Estimates, from a fitted model

# ML-estimated band gap [eV]
PrFO, 5.6
GeSb, 0.63
Cr8Sn7S19, 0.80
NaCr5S8, 1.1
Ba2HoNbO6 [P21/c], 3.8
K0.97Tl0.03LaS2, 3.6
Ag2GeFeS4, 1.9
Ba2Nb0.97Ta0.03InO6 [P21/c], 3.6
SrSi0.8Ag2Ge0.2Se4, 1.6
Gd0.9Pr0.1VO4, 3.7
Zn0.99Zr0.01O, 3.3
GeSe1.9S0.1, 2.3
Mo0.69W0.31S1.07Se0.93, 1.8
Tl2Se0.15S2.85, 1.6
AsSBr, 2.4
As2PtRb2, 0.72
Rh2Se3, 0.53
K2Ge0.9Si0.1As2, 1.3
Zn3S0.05PNO6.95, 4.3
In0.81Mn0.19O, 1.5
La2Cd3Si3O12, 4.5
Gd4TiSe4S4, 0.55
ZnCl2(H2O)6, 6.3
Zn0.92Cd2.08P2, 0.9